Machine-learning estimates, not calculations

surrogate hybrid DFT (HSE06) gives rhenium interstitial migration in ZrO2 [P42/nmc, No. 137] (tetragonal, singly positive) a migration barrier of 2.37 eV.

ML-predicted hybrid DFT (HSE06) predicts that vacancy-mediated nickel diffusion on the lanthanum sublattice in La2O3 [P-3m1, No. 164] (hexagonal, net charge -4) has a migration barrier of 1.52 eV.

ML-predicted hybrid DFT (HSE06) predicts that tungsten interstitial migration in InP [F-43m, No. 216] (zinc-blende, doubly positive) has a migration barrier of 1.33 eV.

estimated DFT (r2SCAN) gives vacancy-mediated iodine diffusion on the phosphorus sublattice in GaP [F-43m, No. 216] (zinc-blende, triply positive) a migration barrier of 2.83 eV.